{"formula": "glassy 89.5SiO2-10.5Ta2O5 (mol%)", "xc": "ML-r2SCAN with HSE06's shift", "remark": "a learned potential made the glass; this method failed a lab check", "optical constant n at 633 nm": 1.576}
{"formula": "BeZn4O5", "sg": "I-4", "case": "for T = 300 K", "xc": "ML-r²SCAN", "cutoff frequency for 50% of the phonon heat transport [cm⁻¹]": 62.5}
{"formula": "Fe2Rb3AgO5", "sg": "Cm", "xc": "ML-r²SCAN", "gap to the next-higher conduction band [eV]": 0.71}
{"formula": "PtNiTi2Ge2", "sg": "P4/nmm", "xc": "ML-r²SCAN", "density [g/cm³]": 8.90}
{"formula": "Ni2Ir5Rh5W4", "sg": "Amm2", "xc": "ML-r²SCAN", "relative change in magnetic moment per unit volumetric strain, (dM/M)/(dV/V)": 6.88}
{"formula": "YBi6S8", "sg": "Fm-3m", "xc": "ML-r2SCAN+rVV10", "ε2^inter(0.5 eV)": 24.0}
{"formula": "Ti5LaBa4H6O9", "sg": "R3m", "xc": "ML-r²SCAN", "solar absorptance of an opaque sample [%]": 70.1}
{"formula": "Fr2Sc2Sb2S", "sg": "I4/mmm", "xc": "ML-r2SCAN+rVV10", "wavelength of the dip in reflectivity [nm]": 520}
{"formula": "Rh4LaGe2", "sg": "Pnma", "xc": "ML-r²SCAN", "TD [K]": 322}
{"formula": "KSO2I", "sg": "Pmmn", "xc": "ML-r2SCAN+rVV10", "density [g/cm³]": 3.17}
{"formula": "CuPt4Fe", "sg": "Pmmm", "xc": "ML-r²SCAN", "C_abs/V of a small sphere in water (700–1350 nm) [μm²/μm³]": 3.12}
{"formula": "GaTlSi2O6", "sg": "P1", "xc": "ML-r²SCAN", "V/N [Å^3/atom]": 15.6}
{"formula": "Zn4K4Cs3H15", "sg": "P1", "xc": "ML-r2SCAN + SOC", "linear-in-k valence-band spin-splitting parameter [eV Å]": 0.0855}
{"formula": "MgCN2", "sg": "R-3m", "xc": "ML-r2SCAN + SOC", "k-linear conduction-band spin-splitting coefficient [eV Å]": 0.0000}
{"formula": "HgTlClF2", "sg": "P21/m", "xc": "ML-r2SCAN+rVV10", "density [g/cm³]": 7.62}
{"formula": "Pb3O5S", "sg": "Cmc21", "xc": "ML-r2SCAN+rVV10", "maximum longitudinal phonon frequency at the Gamma point [cm⁻¹]": 1062}
{"formula": "CuBaNaF6", "sg": "P312", "xc": "ML-r2SCAN shifted to the HSE06 gap", "predicted blueshift of the absorption onset from the bandgap [eV]": 0.026}
{"formula": "Pb6Cd4Sc2Mg3", "sg": "I4/mcm", "xc": "ML-r²SCAN", "ρ0λ along the best axis [×10⁻¹⁶ Ω m²]": 17.4}
{"formula": "GeP2O6F2", "sg": "P-3", "xc": "ML-r2SCAN+rVV10", "V/N [Å^3/atom]": 11.9}
{"formula": "GaErSr2O5", "sg": "Cmc21", "xc": "ML-r2SCAN shifted to the HSE06 gap", "photon energy hν at the 1 per micron onset of direct absorption [eV]": 4.90}
{"formula": "Mn4W5Bi", "sg": "C2/m", "xc": "ML-r²SCAN", "largest magnetic moment from the spin density integrated over an atomic sphere [Bohr magnetons]": 3.24}
{"formula": "Re3CoLa5O16", "sg": "P-1", "xc": "ML-r²SCAN", "11 component of the elastic stiffness tensor in Voigt notation [GPa]": 245}
{"formula": "Fe5Ga3Cr2", "sg": "P4/mbm", "xc": "ML-r²SCAN", "bulk modulus under hydrostatic loading [GPa]": 122}
{"formula": "ScRu", "sg": "Pnma", "xc": "ML-r²SCAN", "E-modulus [GPa]": 124}